Surrogate-model predictions

* AlAs (space group F-43m), Ru migration by the interstitial mechanism, zinc-blende, charge +2: estimated HSE06 migration barrier 1.61 eV
* o-HfO₂ (space group Pca2₁), Te_O-Oᵢ complex: estimated HSE06 pair binding energy for Te_O•••• + Oᵢ•• ⇌ (Te_O–Oᵢ)•••••• (energy cost of separating the pair) 1.62 eV
* 4H-SiC (space group P63mc), Sc on C's site next to Zn on Si's site: ML-predicted HSE06 pair binding energy for Sc_C× + Zn_Si′′ ⇌ (Sc_C–Zn_Si)′′ (energy cost of separating the pair) 0.99 eV
* zinc-blende Si₀.₅Ge₀.₅, Ag_Ge-Geᵢ complex, chemically ordered alloy: surrogate HSE06 pair binding energy for neutral pair from neutral constituents (energy cost of separating the pair) 1.96 eV
* sphalerite ZnTe, Clᵢ-Cuᵢ complex: ML-estimated HSE06 (remark: shallow levels aren't counted) ε(0/2+) − E_v 0.17 eV
* wurtzite ZnO (space group P63mc), vacancy of O next to interstitial Cl: ML-estimated HSE06 pair binding energy for V_O•• + Clᵢ• ⇌ (V_O–Clᵢ)••• (energy cost of separating the pair) -0.63 eV
* corundum Al₂O₃, diffusion of interstitial manganese, charge state +2: ML-r2SCAN migration barrier 3.51 eV
* zinc-blende CdTe, diffusion of interstitial carbon, charge state +2: estimated r2SCAN migration barrier 0.8 eV
* C-type Y₂O₃, Sc_Y-Clᵢ complex: ML-predicted HSE06 (remark: shallow levels aren't counted) ε(2-/-) − E_v 5.6 eV
* Si₂N₂O (space group Cmc2₁), N_O-Na_Si complex: surrogate HSE06 (remark: shallow levels aren't counted) ε(+/2+) − E_v 0.82 eV
* bixbyite In₂O₃, Li_In-O_In complex: ML-HSE06 pair binding energy for neutral pair from neutral constituents (energy cost of separating the pair) 2.86 eV
* low quartz (SiO₂), As_Si-Sr_Si complex: estimated HSE06 (remark: shallow levels aren't counted) ε(0/+) − E_v 1.67 eV
* wurtzite AlN (space group P6₃mc), Ca_Al-Ta_Al complex: ML-estimated HSE06 pair binding energy for E_F at the CBM (energy cost of separating the pair) -0.02 eV
* ordered Hf₀.₅Zr₀.₅O₂ (space group Pc), K_Zr-Ti_Hf complex, chemically ordered alloy: ML-predicted HSE06 pair binding energy for K_Zr′′′ + Ti_Hf′ ⇌ (K_Zr–Ti_Hf)′′′′ (energy cost of separating the pair) -0.15 eV
* zinc-blende BAs, diffusion of interstitial beryllium, charge state +2: ML-r2SCAN migration barrier 0.95 eV
* diamond-cubic Ge (space group Fd3̄m), O_Ge-Zn_Ge complex: surrogate HSE06 pair binding energy for neutral pair from neutral constituents (energy cost of separating the pair) 2.5 eV
* rutile SnO₂, Ga_Sn-Mg_Sn complex: ML-estimated HSE06 (remark: shallow levels aren't counted) ε(0/+) − E_v 0.35 eV
* hexagonal GeO₂, Y_Ge-Liᵢ complex: ML-HSE06 (remark: shallow levels aren't counted) ε(0/+) − E_v 1.26 eV
* m-ZrO₂, V_O-Nᵢ complex: ML-estimated HSE06 (remark: shallow levels aren't counted) ε(2-/-) − E_v 4.92 eV
* MgO (space group Fm3̄m), C_O-Hf_Mg complex: ML-estimated HSE06 pair binding energy for C_O•• + Hf_Mg•• ⇌ (C_O–Hf_Mg)•••• (energy cost of separating the pair) -1.26 eV
* zinc-blende GaSb, Cu_Ga-Si_Sb complex: ML-predicted HSE06 pair binding energy for Cu_Ga′′ + Si_Sb′ ⇌ (Cu_Ga–Si_Sb)′′′ (energy cost of separating the pair) -0.66 eV
* fluorite-type NiSi₂, diffusion of the Na_Ni-V_Ni complex: estimated r2SCAN migration barrier 3.47 eV
* InGaZnO₄ (space group P2/m), Al_Ga-Y_In complex, chemically ordered alloy: ML-HSE06 (remark: shallow levels aren't counted) ε(0/+) − E_v 0.03 eV
* zinc-blende ZnSe, diffusion of interstitial iron, charge state +1: surrogate r2SCAN migration barrier 0.37 eV